None of the values below was calculated or measured; each is a machine-learned estimate of what the named method would yield. Some random noise has been added.

The surrogate hybrid DFT (HSE06) result for the pair binding energy for neutral defects (> 0 is attractive) of the Sb_{S}-Zr_{i} associate in zinc blende ZnS (F-43m, cubic) is 3.57 eV.
Note that the surrogate hybrid DFT (HSE06) association energy for neutral pair from neutral constituents (positive if bound) for Se on O's site next to Zn on Be's site in wurtzite BeO (P63mc) is about 1.2 eV.
Turning to a pair made of an interstitial nitrogen atom and manganese on the germanium site in zinc-blende SiGe (chemically ordered alloy), the surrogate hybrid DFT (HSE06) pairing energy (isolated defects minus complex) for neutral pair from neutral constituents amounts to 2.3 eV.
Here the sequential binding energy (energy with which the preformed neutral cluster holds one further neutral interstitial) for Nb at an interstitial site trapped by a complex of one vacancy and three In on adjoining lattice sites in α-Ge is given by surrogate hybrid DFT (HSE06) as about 2.04 eV.
Surrogate r²SCAN+rVV10 separation energy per unit area (after relaxation, impurity kept on the side that minimizes the energy) for the Ir(111)/α-silicon nitride-structured Si3N4(0001) stack with 1.9e14 S atoms per square centimetre between the layers (remark: this method failed its lab check): about 1.4 J m⁻².
